amorphous Zn37Sn36Bi27 oxide
functional: ML-DFT-r2SCAN
remark: a learned potential made the glass
static dielectric constant: 18.3

glassy titanium bismuth silicon oxide (Bi/(Ti+Bi+Si) = 0.15, Si/(Ti+Bi+Si) = 0.05)
functional: ML-DFT-r2SCAN
remark: a learned potential made the glass
static dielectric constant: 29.8

glassy Ni–Ge–Se–S (6 at.% Ni, 28 at.% Ge, 42 at.% Se and 24 at.% S)
functional: ML-DFT-r2SCAN
remark: a learned potential made the glass
static dielectric constant: 7.7

amorphous Al77Fe23 oxynitride with 8% N
functional: ML-DFT-r2SCAN
remark: a learned potential made the glass
static dielectric constant: 10.1

amorphous In69Sn22W9 oxide
functional: ML-DFT-r2SCAN
remark: a learned potential made the glass
static dielectric constant: 16.5

amorphous Ga36Co33Hf24Ti7 oxide
functional: ML-DFT-r2SCAN
remark: a learned potential made the glass
static dielectric constant: 15.0

glassy Hf-Te-O (cation ratio Hf:Te = 87:13)
functional: ML-DFT-r2SCAN
remark: a learned potential made the glass
static dielectric constant: 18.7

glassy bismuth zinc oxide (Zn/(Bi+Zn) = 0.04)
functional: ML-DFT-r2SCAN
remark: a learned potential made the glass
static dielectric constant: 25.1

amorphous Zr58Mg21Hf11Ta10 oxide
functional: ML-DFT-r2SCAN
remark: a learned potential made the glass
static dielectric constant: 21.1

amorphous As30Si32Te38
functional: ML-DFT-r2SCAN
remark: a learned potential made the glass
static dielectric constant: 13.5

glassy Al–C–O–H (25 at.% Al, 14 at.% C, 24 at.% O and 37 at.% H, density 2.007 g/cm³)
functional: ML-DFT-r2SCAN
remark: a learned potential made the glass
static dielectric constant: 6.08

amorphous Si71B25Hf4 oxide
functional: ML-DFT-r2SCAN
remark: a learned potential made the glass
static dielectric constant: 3.95